Output of a DFT surrogate for materials that may not exist (not simulated directly):

1. ScCrF₆ (space group R-3, rhombohedral), (01-12) surface, from the bulk band edges: ML-HSE06 electron affinity 4.6 eV
2. SrHgS₂ (space group Cm, monoclinic), (10-1) surface, from the bulk band edges: ML-HSE06 electron affinity 3.4 eV
3. CuPO₃ (space group R-3, rhombohedral), (0001) surface, from the bulk band edges: ML-r2SCAN electron affinity 3.2 eV
4. CsNaTlSb (space group R3m, rhombohedral), (11-20) surface, from the bulk band edges: ML-r2SCAN electron affinity 2.1 eV